Surrogate-model predictions

| Compound | Method | Remark | Result |
|---|---|---|---|
| FePt(001) [P4/mmm] deposited on CoGe₂(110) [Cmce] | ML-r2SCAN+rVV10 | - | work of separation (WoS) 4.1 J/m^2 |
| LaSe(100) [Fm3̄m] deposited on ThIr₅(101̄0) [P6/mmm] | ML-r2SCAN+rVV10 | - | work of separation (WoS) 2.8 J/m^2 |
| SrTiO₃(110) [Pm3̄m] deposited on K₂Te(110) [Fm3̄m] | ML-r2SCAN+rVV10 | - | work of separation (WoS) 0.8 J/m^2 |
| Pm-3m Ti3AlC(111) on Cmcm CaTi2O4(010) | ML-r2SCAN+rVV10 | - | work of separation (WoS) 3.3 J/m^2 |
| K(110) coating on spinel-structured MgAl₂O₄(001) | ML-r2SCAN+rVV10 | this method failed a lab check: a work of adhesion's change between two substrates | interfacial cleavage energy 0.3 J/m^2 |
| Pm-3m ThRh3(110) on P6/mmm AlB2(0001) | ML-r2SCAN+rVV10 | - | work of separation (WoS) 5.2 J/m^2 |
| P63/mmc Be(10-11) on Fm-3m Pt(100) | ML-r2SCAN+rVV10 | - | work of separation (WoS) 5.4 J/m^2 |
| ScRh₃(100) [Pm3̄m] deposited on SrRuO₃(010) [Pnma] | ML-r2SCAN+rVV10 | - | work of separation (WoS) 4.2 J/m^2 |
| Zr(101̄0) [P6₃/mmc] deposited on MgCu₂(100) [Fd3̄m] | ML-r2SCAN+rVV10 | - | work of separation (WoS) 3.4 J/m^2 |
| Pd₇Se₄(010) [P2₁2₁2] deposited on Ti₂GaN(0001) [P6₃/mmc] | ML-r2SCAN+rVV10 | - | work of separation (WoS) 4.2 J/m^2 |
| Ta₂GaC(0001) [P6₃/mmc] deposited on InTe(110) [Fm3̄m] | ML-r2SCAN+rVV10 | - | work of separation (WoS) 2.6 J/m^2 |
| P213 CoSi(110) on P4/mbm Ta3B2(100) | ML-r2SCAN+rVV10 | - | work of separation (WoS) 5.2 J/m^2 |